Estimates for ideal, clean interfaces

When K(110) on top of Sr-terminated SrMoO3(001) is calculated with ML-r2SCAN+rVV10 (remark: this method has passed no lab check, and failed one on pairs that react), the work of separation is 0.37 J/m². We ran ML-r2SCAN+rVV10 on cubic Li2AgSb(110)/orthorhombic KO(010) and found that its work of separation is 0.6 J/m². We ran ML-r2SCAN+rVV10 on hexagonal WC(10-10)/rhombohedral NiS(02-21) and found that its work of separation is 2.14 J/m². We ran ML-r2SCAN+rVV10 on P21/m MoTe2(001) on Pm-3m NdZn(100) and found that its work of separation is 1.64 J/m². We ran ML-r2SCAN+rVV10 on orthorhombic YSi(001)/orthorhombic Ca2SiO4(010) (remark: this method failed a lab check: work of separation) and found that its work of separation is 1.41 J/m². We ran ML-r2SCAN+rVV10 on Cmcm BaPd(010) on C2/m CoGe(110) and found that its work of separation is 1.77 J/m². We ran ML-r2SCAN+rVV10 on α-Ta(110)/cubic SrPd2(110) and found that its work of separation is 3.47 J/m². When cubic PdCu3(110)/tetragonal CoPt(100) is calculated with ML-r2SCAN+rVV10, the work of separation is 4.49 J/m². We ran ML-r2SCAN+rVV10 on Pm-3n V3Sb(100) on P2/c MgWO4(110) (remark: this method failed a lab check: work of separation) and found that its work of separation is 1.91 J/m². We ran ML-r2SCAN+rVV10 on α-Ta(100)/hexagonal LaSeF(10-10) (remark: this method failed a lab check: work of separation) and found that its work of separation is 0.87 J/m². When rhombohedral HgIn(01-12)/orthorhombic YSi(001) is calculated with ML-r2SCAN+rVV10, the work of separation is 1.5 J/m². When Tl(0001) on top of WSi2(110) is calculated with ML-r2SCAN+rVV10 (remark: this method has passed no lab check, and failed one on pairs that react), the work of separation is 1.51 J/m². We ran ML-r2SCAN+rVV10 on Ru(0001) on WC-ended W2C(110) (ζ-Fe2N structure) (remark: this method has passed no lab check, and failed one on pairs that react) and found that its work of separation is 4.85 J/m². We ran ML-r2SCAN+rVV10 on orthorhombic W2C(111)/trigonal Hf2N2S(01-11) (remark: this method failed a lab check: work of separation) and found that its work of separation is 2.22 J/m². We ran ML-r2SCAN+rVV10 on D03 Fe3Al(100)/L12 NbIr3(100) and found that its work of separation is 6.6 J/m². We ran ML-r2SCAN+rVV10 on orthorhombic ScGe(001)/WC-type ZrTe(11-20) and found that its work of separation is 1.45 J/m². When cubic ScS(100)/cubic GeTe(100) is calculated with ML-r2SCAN+rVV10 (remark: this method failed a lab check: work of separation), the work of separation is 0.73 J/m². When orthorhombic Ru5Si3(110)/perovskite YScO3(100) is calculated with ML-r2SCAN+rVV10 (remark: this method failed a lab check: work of separation), the work of separation is 1.64 J/m². We ran ML-r2SCAN+rVV10 on L12 HfIr3(111)/hexagonal CuS(0001) and found that its work of separation is 2.58 J/m². When Im-3m Nb(110) on P-62m SrAs(10-10) is calculated with ML-r2SCAN+rVV10 (remark: this method failed a lab check: work of separation), the work of separation is 2.14 J/m². When cubic Ti2C(111)/cubic PtAl(111) is calculated with ML-r2SCAN+rVV10, the work of separation is 4.6 J/m². We ran ML-r2SCAN+rVV10 on orthorhombic Mo2C(010)/orthorhombic RuB2(100) and found that its work of separation is 4.46 J/m². When cubic Fe(110)/hexagonal Pt2B(10-10) is calculated with ML-r2SCAN+rVV10, the work of separation is 4.41 J/m². When cubic TmMg(100)/orthorhombic BaH2(100) is calculated with ML-r2SCAN+rVV10 (remark: this method failed a lab check: work of separation), the work of separation is 1.32 J/m².